junction between ZnS0.3125Se0.5625Te0.125 and Al0.75Ga0.25As0.9375Sb0.0625, coherently strained to (001)-oriented GaAs / ML-HSE06 + spin-orbit coupling (remark: this method failed a lab check) / conduction-band offset (Al0.75Ga0.25As0.9375Sb0.0625 minus ZnS0.3125Se0.5625Te0.125) 0.21 eV
orthorhombic LiGdSi2N4 in #29 / ML-DFT (r2SCAN) / shear modulus 96 GPa
orthorhombic Pr2Be4HgCI11N3 in #65 / ML-hybrid DFT (HSE06) / high-frequency relative permittivity 3.86
C11H17ClO2 in P-1 / ML-DFT (r2SCAN) / high-frequency dielectric constant ε∞ (r2SCAN) 2.55
Co2TaAl in I4/mmm / ML-DFT (r2SCAN) / enthalpy of formation -0.44 eV atom⁻¹
I4/mmm NbPd3(001) on P2/c InTaO4(110) / ML-r2SCAN+rVV10 (remark: this method failed a lab check) / work of separation per unit area 2.57 J m-2
orthorhombic Cd4SeTe3 in #31 / ML-r2SCAN+rVV10 (remark: without LO-TO splitting) / highest optical phonon frequency at Γ 179 cm-1
hexagonal In3W2Se7 in #194 / ML-hybrid DFT (HSE06) / high-frequency relative permittivity 10.0